Properties predicted by machine learning for known or invented materials (not calculations).

amorphous Zn$_{19}$As$_{11}$Te$_{23}$Se$_{47}$; ML-r2SCAN with HSE06's shift (remark: a learned potential made the glass; this method failed a lab check); predicted Tauc gap: 1.08 eV
NiCr$_2$TeO$_6$ (C2/c); ML-r2SCAN+U; electron effective mass: 3.6 m_e
CaBi$_2$O$_6$ (P$\bar{3}$1m), vacant Bi site (Va$_{\mathrm{Bi}}$); an ML model of the study of a defect (r2SCAN, against HSE06's band edges) (remark: further charges may be stable); defect's formation energy in mid-gap, under the growth that favours it: 4.47 eV
IrO6Sr2Zn (P-1); ML-HSE06 hybrid DFT; predicted band gap: 1.80 eV
CuAu (101) deposited on HfSi (210); ML-r2SCAN+rVV10 (remark: this method failed a lab check); work of separation: 2.72 J/m²
AlSb$_{0.375}$As$_{0.625}$/InP$_{0.375}$As$_{0.625}$ heterojunction on a (001) AlAs substrate; ML-HSE06 + SOC (remark: this method failed a lab check); electron barrier from the first layer into the second: -0.54 eV
Na4CaNi9P8O32 (R-3); ML-r2SCAN+U (remark: without LO-TO splitting); highest zone-center phonon: 1178 cm-1
TiC (100)–1L MoSSe (Se side down) interface; ML-r2SCAN+rVV10 with HSE06 band edges (remark: this method failed a lab check); electron barrier: 0.93 eV
Ba$_3$Gd$_2$Cu$_2$PtO$_{10}$ (C2/m); ML-r2SCAN meta-GGA; hole mass: 5.8 m_e
YBi7S12 (R3), (11-20) surface; ML-r2SCAN+rVV10; surface energy: 0.53 J/m2
Ca$_2$VN$_3$ (110) (Cmc2$_1$); ML-r2SCAN meta-GGA; ionization potential: 3.33 eV
GaCoO3 (C2/m), (11-1) surface, from the bulk band edges; ML-HSE06 hybrid DFT; ionization potential: 7.91 eV
Zr3In4Sn5O22 (Im-3m); ML-r2SCAN meta-GGA; mean linear thermal expansion at 300 K: 8.3 ppm/K
Zn$_{12}$CuNi$_2$ (P4/nbm); ML-r2SCAN meta-GGA; bulk modulus: 112 GPa
In (101) deposited on ZnTiO$_3$ (0001); ML-r2SCAN+rVV10 with HSE06 band edges; electron barrier: 1.57 eV
YMgGe (Pnma); ML-r2SCAN meta-GGA; formation energy: -0.69 eV/atom
FePt$_4$ (101) (I4/m); ML-r2SCAN meta-GGA; work function: 4.94 eV
TiZn$_6$Sn$_6$ (P6/mmm); ML-r2SCAN meta-GGA; formation energy: 0.09 eV/atom
amorphous Zr53Ti34Si9Hf4 oxide; ML-r2SCAN with HSE06's shift (remark: a learned potential made the glass; this method failed a lab check); predicted Tauc gap: 4.36 eV
K2HfO3 (P3m1); ML-HSE06 hybrid DFT; predicted band gap: 5.05 eV
Li4Mg2Fe3H3O9 (I41md); ML-HSE06 hybrid DFT; predicted band gap: 1.88 eV
Bi (0001) deposited on α-cristobalite-structured SiO$_2$ (111); ML-r2SCAN+rVV10 (remark: this method failed a lab check); work of separation: 0.31 J/m²
amorphous (SiO$_2$)$_{0.472}$(MgO)$_{0.404}$(La$_2$O$_3$)$_{0.124}$; an ML model of a learned potential; density: 3.71 g/cm³
Hf$_2$Ni/Ga$_2$AsP (001) stack; ML-r2SCAN meta-GGA; interface energy: -0.16 J/m²